Estimated by a model fitted to DFT

P6_3/mmc Tl(0001) on a P6/mmm MgB2(10-11) substrate by ML-r²SCAN+rVV10 -> work of interfacial separation 1.11 J m⁻²
Fd-3m MgCu2(110) on a Fm-3m LiBr(100) substrate by ML-r²SCAN+rVV10 (remark: this method failed a lab check: work of separation) -> work of interfacial separation 0.53 J m⁻²
P2_1/c Ba2TiO4(10-1) on a R-3m LaSb5O12(10-14) substrate by ML-r²SCAN+rVV10 -> work of interfacial separation 1.32 J m⁻²
P63/mmc Nb2GaC(0001) on Pnma BaCu2Se2(101) by ML-r²SCAN+rVV10 (remark: this method failed a lab check: work of separation) -> work of interfacial separation 2.81 J m⁻²
Pnma TiB(001) on a R-3m Sb(0001) substrate by ML-r²SCAN+rVV10 -> work of interfacial separation 1.96 J m⁻²
R-3m PtCoO2(0001) on a P-3m1 CaZn2As2(10-11) substrate by ML-r²SCAN+rVV10 (remark: this method failed a lab check: work of separation) -> work of interfacial separation 3.06 J m⁻²
Pnma PtSi(011) on I4/mmm Sr4As2O(110) by ML-r²SCAN+rVV10 (remark: this method failed a lab check: work of separation) -> work of interfacial separation 1.22 J m⁻²
Fm-3m ThP(100) on a Pnma ZrGe(110) substrate by ML-r²SCAN+rVV10 -> work of interfacial separation 1.59 J m⁻²